Machine-learning estimates, not calculations

R-3m Sb2Te3(0001) on P63mc CdSe(10-10) | surrogate r2SCAN+rVV10 | work of interfacial separation: 0.34 J m⁻²
AlInAs₂ (100) [zincblende (110)] covered by LaMg (100) | surrogate r2SCAN+rVV10 (remark: this method failed a lab check: work of separation) | work of interfacial separation: 1.93 J m⁻²
AlGa₃N₄ (010) [wurtzite (11-20)] covered by B₆O (011̄2) | surrogate r2SCAN+rVV10 | work of interfacial separation: 3.14 J m⁻²
Ibam V6Si5(110) on Fd-3m TiW(100) [bcc (100)] | surrogate r2SCAN+rVV10 | work of interfacial separation: 4.53 J m⁻²